Q: What does ML-r2SCAN give for Ba7Ca3NiRh2 (space group Cm)?
A: The plasma energy is 1.47 eV.

Task: estimate the ML-r2SCAN result for Ca4SnP (space group P4/mmm).
Answer: plasma energy 2.48 eV

Q: What does ML-r2SCAN+rVV10 give for orthorhombic SnGePtPbSe4 (space group Pmm2)?
A: The plasma energy is 2.16 eV.

Task: estimate the ML-r2SCAN+rVV10 result for monoclinic InZr2Te4 (space group P2/m).
Answer: plasma energy 2.69 eV